Q: What does ML-r2SCAN+U give for cubic Ca<sub>2</sub>CrTaO<sub>6</sub> [Fm-3m]?
A: The energy distance to the next-lowest conduction band with the same spin orientation is 0.38 eV.

Task: estimate the ML-r2SCAN+U+rVV10 result for Ni2H12N4Cl3F [C2/m].
Answer: energy distance to the next-lowest conduction band with the same spin orientation 0.05 eV

Task: estimate the ML-DFT-r2SCAN result for monoclinic CuCa<sub>5</sub>O<sub>6</sub> [C2/m].
Answer: energy distance to the next-lowest conduction band with the same spin orientation 2.51 eV

Task: estimate the ML-r2SCAN+rVV10 result for monoclinic TiGa<sub>2</sub>CoTe<sub>6</sub> [C2].
Answer: energy distance to the next-lowest conduction band with the same spin orientation 0.14 eV

Q: What does ML-DFT-r2SCAN give for tetragonal CeSF (cerium fluorosulfide) [P4/nmm]?
A: The energy distance to the next-lowest conduction band with the same spin orientation is 0.43 eV.

Q: What does ML-r2SCAN+U+rVV10 give for orthorhombic Tl<sub>2</sub>CrBr<sub>3</sub>F [Cmmm]?
A: The energy distance to the next-lowest conduction band with the same spin orientation is 0.66 eV.

Q: What does ML-r2SCAN+U give for rhombohedral LiNi<sub>2</sub>IO<sub>6</sub> [R3]?
A: The energy distance to the next-lowest conduction band with the same spin orientation is 1.34 eV.

Q: What does ML-r2SCAN+rVV10 give for Cs2NpI2Br4 [I4/mmm]?
A: The energy distance to the next-lowest conduction band with the same spin orientation is 0.02 eV.

Task: estimate the ML-DFT-r2SCAN result for trigonal La<sub>6</sub>MnIn<sub>2</sub>S<sub>14</sub> [P3].
Answer: energy distance to the next-lowest conduction band with the same spin orientation 0.02 eV

Task: estimate the ML-r2SCAN+U result for rhombohedral TiMo(PO<sub>4</sub>)<sub>3</sub> [R3c].
Answer: energy distance to the next-lowest conduction band with the same spin orientation 0.00 eV

Q: What does ML-r2SCAN+U give for tetragonal LaMnCl<sub>4</sub> [I4<sub>1</sub>/amd]?
A: The energy distance to the next-lowest conduction band with the same spin orientation is 0.03 eV.

Task: estimate the ML-r2SCAN+U result for triclinic Mg<sub>9</sub>V<sub>4</sub>Cu<sub>3</sub>Sn<sub>8</sub>O<sub>36</sub> [P-1].
Answer: energy distance to the next-lowest conduction band with the same spin orientation 0.05 eV

Q: What does ML-r2SCAN+rVV10 give for hexagonal Cs<sub>2</sub>RuO<sub>3</sub> [P-62c]?
A: The energy distance to the next-lowest conduction band with the same spin orientation is 0.01 eV.

Q: What does ML-r2SCAN+rVV10 give for Ge20H26FeCr4O12S2 [P-1]?
A: The energy distance to the next-lowest conduction band with the same spin orientation is 0.09 eV.

Q: What does ML-r2SCAN+U give for Na5Fe3Cu2I9F7 [P1]?
A: The energy distance to the next-lowest conduction band with the same spin orientation is 0.03 eV.

Q: What does ML-DFT-r2SCAN give for triclinic Zn<sub>4</sub>Cd<sub>2</sub>FeSe<sub>2</sub>O<sub>11</sub> [P-1]?
A: The energy distance to the next-lowest conduction band with the same spin orientation is 0.76 eV.